ML-r2SCAN+rVV10 predicts that amorphous Al65Ga5Se30 (remark: a learned potential made the glass) has a Young's modulus of 66 GPa. ML-r2SCAN+rVV10 gives melt-quenched amorphous (TiO2)0.38(GeO2)0.35(SiO2)0.27 (remark: a learned potential made the glass) a Young's modulus of 63 GPa. ML-r2SCAN+rVV10 gives amorphous Ga71Ag29 oxide (remark: a learned potential made the glass) a Young's modulus of 89 GPa. ML-r2SCAN+rVV10 gives amorphous Si82Ca18 oxynitride with 60% N (remark: a learned potential made the glass) a Young's modulus of 149 GPa. ML-r2SCAN+rVV10 gives amorphous Ge15Te38S47 (remark: a learned potential made the glass) a Young's modulus of 16.9 GPa. ML-r2SCAN+rVV10 predicts that melt-quenched amorphous Fe30B70 (at.%, 2.230 g/cc) (remark: a learned potential made the glass) has a Young's modulus of 271 GPa. ML-r2SCAN+rVV10 gives melt-quenched amorphous Al0.76Zr0.24O0.498N0.748 (remark: a learned potential made the glass) a Young's modulus of 180 GPa. ML-r2SCAN+rVV10 gives amorphous As74Al21Sr5 oxynitride with 56% N (remark: a learned potential made the glass) a Young's modulus of 94 GPa. ML-r2SCAN+rVV10 predicts that melt-quenched amorphous Si26N6O68 (at.%, 2.705 g/cc) (remark: a learned potential made the glass) has a Young's modulus of 132 GPa. ML-r2SCAN+rVV10 predicts that melt-quenched amorphous Ge15Si33Te10S42 (at.%) (remark: a learned potential made the glass) has a Young's modulus of 25.3 GPa. ML-r2SCAN+rVV10 gives amorphous Si64Y31Ca5 oxynitride with 50% N (remark: a learned potential made the glass) a Young's modulus of 132 GPa. ML-r²SCAN predicts that a-Mo48W9Ti7B36 (at.%) (remark: a learned potential made the glass; the modulus is about 15% above a fully relaxed glass's) has a Young's modulus of 251 GPa.